Estimates, from a fitted model

For each compound: ML-estimated energy gap [eV]; ML-estimated static dielectric constant; ML-estimated melting point [kelvins]; ML-estimated linear thermal expansion coefficient [10⁻⁶ K⁻¹]
Si0.98Ge0.02O2: 8.50 4.5 1471 12.1
Zn0.74Mn0.26Te: 2.21 10 1291 7.7
K3HO: 3.48 9 818 30.8
Li5Fe2SbC4O13: 2.85 8 1018 17.4
KPr(SiO3)2: 6.27 9 1573 12.5
YClSe: 3.11 11 1501 14.2
Na2Hg(PbSe3)2: 1.43 22 778 19.3
ZnDy2O4: 4.51 13 2142 8.0
Cs4Pd2OF10: 2.44 5.3 799 32.6
KBe1.94Mg0.06BO3F2: 8.52 5.3 1211 18.0
Pr2ScVO6 [#14]: 1.56 19 2407 9.7
AlB0.9Bi0.1O3: 5.42 13 1561 6.9
GaAs0.98N0.02: 1.27 13 1412 6.1
Ag4KS4Sm: 1.86 14 1284 19.1
Sr5Tm8Pd4O21: 2.47 18 2174 10.2
K2HfSO6: 5.66 15 1620 14.1
RbTb2Ag0.1Cu0.9Se4: 1.59 13 1472 15.3
Sr9Ir4Ru4O25: 0.47 19 1859 9.6
EuCu1.85Ga0.15MnSe4: 1.13 13 1200 11.4
SiAsTe3: 0.77 41 754 14.8
Nd2MnGeO5: 2.32 21 1719 9.9
Nb2CuPS10: 1.49 9 949 14.6
Ba4In1.88Al0.12Se5Te2 [#127]: 1.95 13 1390 14.7
Ag3Li3Ti2F12: 3.27 11 792 19.5
Na0.3104K0.0096Bi2Se3: 0.57 78 982 17.1
Sr2.95Eu0.05Al2O6: 5.53 12 1960 11.9
Pb0.4Ca0.285Co0.015Sr0.3MoO4 [#88]: 3.34 14 1469 13.5
AlN0.96C0.04: 5.91 9 2721 3.8
Y0.1MnLa0.9PO: 0.98 20 1733 13.5
InBS3 [Cmc21]: 2.69 11 1063 11.3
Nd2Nb2PbO9 [Cmc21]: 3.69 39 1765 8.5
TaAsO5: 4.28 13 1613 2.1